These calculated values have been blurred a little, so none is exact.

Result for a pair made of an interstitial H atom and a Si-on-Ga substitution (H(i)–Si(Ga)) in monoclinic Ga2O3, approximate HSE level, binding energy (positive if they attract) (between neutral defects): about 0.20 eV.
The entry for F on O's site next to Si on Hf's site in HfSiO4 (I41/amd) records the approximate HSE binding energy (positive if they attract) (between neutral defects) as 2.3 eV.
According to approximate r²SCAN, the unrelaxed work of separation for the trivanadium silicide/zirconia interface (remark: a learned potential made the glass) equals 3.45 J/m².
[approximate r²SCAN] The segregation energy at the deepest site for La in Ti at 900 K is about -0.7 eV.
For Ga on Si's site next to interstitial F in 4H-SiC (P63mc) (remark: at or just beyond a band edge in HSE06), the transition level below conduction band (+1/0) expected from approximate HSE is about 3.18 eV.
